Machine-learning estimates, not calculations

{"compound": "bixbyite In2O3", "space_group": "Ia-3", "system": "As_O-S_O associate", "method": "ML-hybrid DFT (HSE06)", "remark": "shallow levels aren't counted", "trap level Et − Ev (+1/-1) [eV]": 2.32}
{"compound": "α-quartz SiO2", "space_group": "P3221", "system": "F_O-O_i associate", "method": "ML-estimated hybrid DFT (HSE06)", "remark": "shallow levels aren't counted", "trap level Et − Ev (+1/0) [eV]": 1.49}
{"compound": "anatase TiO2", "space_group": "I41/amd", "system": "Sn substituting for Ti neighboring an interstitial vanadium atom", "method": "ML-predicted hybrid DFT (HSE06)", "remark": "shallow levels aren't counted", "trap level Et − Ev (+3/+2) [eV]": 2.66}
{"compound": "AlN", "system": "Li_Al-N_i associate", "method": "estimated hybrid DFT (HSE06)", "remark": "shallow levels aren't counted", "trap level Et − Ev (0/-1) [eV]": 1.96}
{"compound": "monoclinic ZrO2", "space_group": "P21/c", "system": "Mo_Zr-Na_Zr associate", "method": "ML-predicted hybrid DFT (HSE06)", "remark": "shallow levels aren't counted", "trap level Et − Ev (+1/-1) [eV]": 1.18}
{"compound": "CuAu-type In0.5Ga0.5As", "system": "Se_As-As_i associate, ordered mixed crystal", "method": "surrogate hybrid DFT (HSE06)", "remark": "shallow levels aren't counted", "trap level Et − Ev (+2/0) [eV]": 0.46}
{"compound": "β-Si3N4", "space_group": "P63/m", "system": "C_N-I_N associate", "method": "surrogate hybrid DFT (HSE06)", "remark": "shallow levels aren't counted", "trap level Et − Ev (+2/+1) [eV]": 0.84}
{"compound": "ZnO", "system": "Ba_Zn-V_O associate", "method": "ML-predicted hybrid DFT (HSE06)", "remark": "shallow levels aren't counted", "trap level Et − Ev (+2/0) [eV]": 1.8}
{"compound": "alpha-Al2O3", "space_group": "R-3c", "system": "Lu_Al-Y_Al associate", "method": "surrogate hybrid DFT (HSE06)", "remark": "shallow levels aren't counted", "trap level Et − Ev (-1/-2) [eV]": 8.03}
{"compound": "beta-Ga2O3", "system": "Mo_Ga-N_O associate", "method": "ML-estimated hybrid DFT (HSE06)", "remark": "shallow levels aren't counted", "trap level Et − Ev (+2/+1) [eV]": 2.23}
{"compound": "orthorhombic HfO2", "space_group": "Pca21", "system": "In_Hf-Sr_Hf associate", "method": "ML-predicted hybrid DFT (HSE06)", "remark": "shallow levels aren't counted", "trap level Et − Ev (0/-1) [eV]": 0.85}
{"compound": "GaP", "system": "Mg substituting for Ga neighboring an interstitial vanadium atom", "method": "estimated hybrid DFT (HSE06)", "remark": "shallow levels aren't counted", "trap level Et − Ev (0/-1) [eV]": 2.09}
{"compound": "rutile SnO2", "space_group": "P42/mnm", "system": "N on O's site next to Se on O's site", "method": "ML-estimated hybrid DFT (HSE06)", "remark": "shallow levels aren't counted", "trap level Et − Ev (+5/+4) [eV]": 0.17}
{"compound": "4H-SiC", "space_group": "P63mc", "system": "In on Si's site next to Sc on Si's site", "method": "surrogate hybrid DFT (HSE06)", "remark": "shallow levels aren't counted", "trap level Et − Ev (-1/-2) [eV]": 1.06}
{"compound": "ceria (CeO2)", "space_group": "Fm-3m", "system": "In on Ce's site next to Zn on Ce's site", "method": "surrogate hybrid DFT (HSE06)", "remark": "shallow levels aren't counted", "trap level Et − Ev (+2/+1) [eV]": 0.47}
{"compound": "GaN", "system": "Li_Ga-O_i associate", "method": "ML-predicted hybrid DFT (HSE06)", "remark": "shallow levels aren't counted", "trap level Et − Ev (+2/+1) [eV]": 0.02}
{"compound": "MgO", "space_group": "Fm-3m", "system": "vacancy of Mg next to interstitial C", "method": "surrogate hybrid DFT (HSE06)", "remark": "shallow levels aren't counted", "trap level Et − Ev (-2/-3) [eV]": 6.26}
{"compound": "zinc-blende SiGe", "space_group": "F-43m", "system": "Pd on Ge's site next to interstitial Mn, an ordered alloy", "method": "ML-estimated hybrid DFT (HSE06)", "remark": "shallow levels aren't counted", "trap level Et − Ev (+1/0) [eV]": 0.34}
{"compound": "zircon-type ZrSiO4", "system": "La_Zr-Mg_Si associate", "method": "ML-hybrid DFT (HSE06)", "remark": "shallow levels aren't counted", "trap level Et − Ev (0/-1) [eV]": 0.94}
{"compound": "sinoite (Si2N2O)", "system": "Fe_Si-F_i associate", "method": "ML-estimated hybrid DFT (HSE06)", "remark": "shallow levels aren't counted", "trap level Et − Ev (0/-1) [eV]": 1.3}
{"compound": "tetragonal HfSiO4", "space_group": "I41/amd", "system": "C_O-Nb_Si associate", "method": "ML-predicted hybrid DFT (HSE06)", "remark": "shallow levels aren't counted", "trap level Et − Ev (+1/0) [eV]": 2.9}
{"compound": "GaAs", "system": "Zn_Ga-Mn_i associate", "method": "surrogate hybrid DFT (HSE06)", "remark": "shallow levels aren't counted", "trap level Et − Ev (0/-1) [eV]": 1.23}
{"compound": "α-quartz GeO2", "space_group": "P3121", "system": "Ca_Ge-H_i associate", "method": "estimated hybrid DFT (HSE06)", "remark": "shallow levels aren't counted", "trap level Et − Ev (0/-1) [eV]": 2.01}
{"compound": "zinc-blende BN", "system": "Si_B-Na_i associate", "method": "ML-estimated hybrid DFT (HSE06)", "remark": "shallow levels aren't counted", "trap level Et − Ev (+2/+1) [eV]": 4.33}
{"compound": "2H-MoS2", "system": "P_Mo-Se_S associate", "method": "ML-predicted hybrid DFT (HSE06)", "remark": "shallow levels aren't counted", "trap level Et − Ev (0/-1) [eV]": 0.23}
{"compound": "monoclinic InGaZnO4", "space_group": "P2/m", "system": "B_In-Sr_In associate, ordered mixed crystal", "method": "estimated hybrid DFT (HSE06)", "remark": "shallow levels aren't counted", "trap level Et − Ev (0/-1) [eV]": 0.94}
{"compound": "Ge", "system": "Al_Ge-Cr_i associate", "method": "ML-estimated hybrid DFT (HSE06)", "remark": "shallow levels aren't counted", "trap level Et − Ev (+1/0) [eV]": 0.41}
{"compound": "InP", "system": "Cu_In-V_In associate", "method": "ML-predicted hybrid DFT (HSE06)", "remark": "shallow levels aren't counted", "trap level Et − Ev (+1/0) [eV]": 0.18}
{"compound": "monoclinic ordered Hf0.5Zr0.5O2", "space_group": "Pc", "system": "Zn_Zr-H_i associate, ordered mixed crystal", "method": "ML-hybrid DFT (HSE06)", "remark": "shallow levels aren't counted", "trap level Et − Ev (-1/-3) [eV]": 4.45}
{"compound": "cubic Y2O3", "space_group": "Ia-3", "system": "F_O-Ga_Y associate", "method": "estimated hybrid DFT (HSE06)", "remark": "shallow levels aren't counted", "trap level Et − Ev (+1/-1) [eV]": 4.69}
{"compound": "cubic C", "space_group": "Fd-3m", "system": "H_i-Mn_i associate", "method": "estimated hybrid DFT (HSE06)", "remark": "shallow levels aren't counted", "trap level Et − Ev (+1/0) [eV]": 3.32}
{"compound": "zinc-blende BAs", "system": "Hf_B-Te_As associate", "method": "ML-predicted hybrid DFT (HSE06)", "remark": "shallow levels aren't counted", "trap level Et − Ev (+1/0) [eV]": 1.63}